# Values estimated by a neural network (not first-principles results)

ML-r²SCAN and HSE06 run on MnGa2SeS3 (P1, #1) finished: largest thin-film piezoelectric coefficient e_31,f = 0.191 C/m²